Estimates, from a fitted model

For each compound: ML-estimated forbidden gap [electron volts]; ML-estimated ΔH_f [eV/atom]; ML-estimated incompressibility [GPa]; ML-estimated Debye temperature [K]
PtMg₆S₈, 2.5, -1.44, 72, 396
Ge₀.₉₆Si₀.₀₄P, 1.0, -0.12, 37, 311
W₂Pb₅BaO₁₃, 3.4, -1.85, 48, 201
KDySe4, 1.7, -1.32, 36, 210
AlCa₂SbO₆, 4.7, -2.93, 180, 664
P4₂/mnm Mn₀.₉₆Ge₀.₀₄O₂, 1.0, -1.83, 220, 697
Ba2InAsS5, 2.6, -1.39, 42, 236
Te0.96Se0.04S3, 1.9, 0.00, 14, 173
RbZn4Ga5Te12, 1.6, -0.55, 28, 185
VTmS₂O₈, 2.7, -2.24, 49, 383
InO₆PCu₂, 3.0, -1.73, 90, 405
LiSc₀.₈₅Bi₀.₁₅Te₂O₆, 3.8, -1.93, 48, 317
Dy2TlCu3S5, 1.9, -1.23, 63, 253
SrLiAsSe₄, 1.8, -0.99, 28, 200
AgTiPrO₄, 3.0, -2.82, 130, 382
Zr₂Fe₂O₇, 2.1, -2.81, 190, 562